Machine-learning estimates, not calculations

## Im-3m W(110) on F-43m AlSb(100)
surrogate r2SCAN+rVV10 results
remark: this method failed a lab check: work of separation
work of interfacial separation: 3.03 J m⁻²